Surrogate-model predictions

ML-estimated r²SCAN+rVV10 run on MgGeO3 (11-1)/BaO2H2 (001) junction finished: work of separation = 1.46 J/m^2
ML-estimated r²SCAN+rVV10 run on TaB2 (10-11)/Fe (100) junction finished: work of separation = 4.19 J/m^2
ML-estimated r²SCAN+rVV10 run on corundum-type Al2O3 (01−12)–Al (001) interface (remark: this method failed a lab check: a work of adhesion's change between two substrates) finished: work of separation = 1.07 J/m^2
ML-estimated r²SCAN+rVV10 run on Fm-3m Th(100) on Pmn21 TaIrTe4(001) finished: work of separation = 1.45 J/m^2
ML-estimated r²SCAN+rVV10 run on P21/m Zn3Mo2O9(10-2) on P43212 ZnP2(001) finished: work of separation = 0.56 J/m^2
ML-estimated r²SCAN+rVV10 run on Fd-3m Ge(111) on Pnnm InS(010) finished: work of separation = 1.36 J/m^2
ML-estimated r²SCAN+rVV10 run on Pt3Ge (112)/YF3 (010) junction (remark: this method failed a lab check: work of separation) finished: work of separation = 0.38 J/m^2
ML-estimated r²SCAN+rVV10 run on GaSb (110)/As2Se3 (010) junction finished: work of separation = 0.39 J/m^2
ML-estimated r²SCAN+rVV10 run on Na (100)/NiSb2 (101) junction finished: work of separation = 1.19 J/m^2
ML-estimated r²SCAN+rVV10 run on CoGe (001)/ScSb (100) junction finished: work of separation = 2.19 J/m^2
ML-estimated r²SCAN+rVV10 run on P4/mmm FePd(001) on Cmcm ZrSi(010) finished: work of separation = 4.97 J/m^2
ML-estimated r²SCAN+rVV10 run on AlN (11-20)/ZnO (11-20) junction finished: work of separation = 4 J/m^2
ML-estimated r²SCAN+rVV10 run on Hf3AlN (021)/SrTl (110) junction finished: work of separation = 1.98 J/m^2
ML-estimated r²SCAN+rVV10 run on Fm-3m Co2MnSi(110) on Pm-3m CoGa(110) finished: work of separation = 4.36 J/m^2
ML-estimated r²SCAN+rVV10 run on Si-terminated Ti3SiC2 (0001)–Ag (001) interface (remark: this method has passed no lab check, and failed one on pairs that react) finished: work of separation = 2.25 J/m^2
ML-estimated r²SCAN+rVV10 run on PrB6 (111)/Co2Si (001) junction finished: work of separation = 2.53 J/m^2
ML-estimated r²SCAN+rVV10 run on LaInO3 (001)–Li (110) interface (remark: this method failed a lab check: a work of adhesion's change between two substrates) finished: work of separation = 2.81 J/m^2
ML-estimated r²SCAN+rVV10 run on TbNiSb (110)/CaCN2 (01-12) junction finished: work of separation = 0.88 J/m^2
ML-estimated r²SCAN+rVV10 run on Ag3Sn (100)/Ba3MgNb2O9 (0001) junction (remark: this method failed a lab check: work of separation) finished: work of separation = 1 J/m^2
ML-estimated r²SCAN+rVV10 run on Os(0001) on B-ended YB2(0001) (aluminium diboride structure) (remark: this method has passed no lab check, and failed one on pairs that react) finished: work of separation = 5.91 J/m^2
ML-estimated r²SCAN+rVV10 run on PrB6 (111)/Ca2SnO4 (010) junction (remark: this method failed a lab check: work of separation) finished: work of separation = 1.71 J/m^2
ML-estimated r²SCAN+rVV10 run on Fm-3m NaF(100) on P42/mnm ZnF2(100) finished: work of separation = 0.57 J/m^2
ML-estimated r²SCAN+rVV10 run on In6S7 (101)/tetragonal BaTiO3 (100) junction finished: work of separation = 0.66 J/m^2
ML-estimated r²SCAN+rVV10 run on Fm-3m NdN(100) on Immm CsS(011) finished: work of separation = 0.42 J/m^2
ML-estimated r²SCAN+rVV10 run on Tc (10-11)/Ni3C (01-12) junction finished: work of separation = 4.72 J/m^2
ML-estimated r²SCAN+rVV10 run on VIr3 (111)/BaSiO3 (001) junction (remark: this method failed a lab check: work of separation) finished: work of separation = 1.15 J/m^2
ML-estimated r²SCAN+rVV10 run on β-Co (100)/trigonal SiO2 (01-11) junction (remark: this method failed a lab check: work of separation) finished: work of separation = 1.7 J/m^2
ML-estimated r²SCAN+rVV10 run on CsAu (100)/CaZrO3 (001) junction finished: work of separation = 0.66 J/m^2
ML-estimated r²SCAN+rVV10 run on Pnma CaTiO3(010) on Fd-3m La2Sn2O7(100) finished: work of separation = 1.55 J/m^2
ML-estimated r²SCAN+rVV10 run on YCu5 (0001)/Cu2CdSiTe4 (001) junction (remark: this method failed a lab check: work of separation) finished: work of separation = 1.68 J/m^2
ML-estimated r²SCAN+rVV10 run on P-6m2 WC(11-20) on I4/mmm TiAl3(101) finished: work of separation = 4.15 J/m^2
ML-estimated r²SCAN+rVV10 run on Fm-3m Co2MnAl(110) on Cmcm ScSi(010) finished: work of separation = 3.04 J/m^2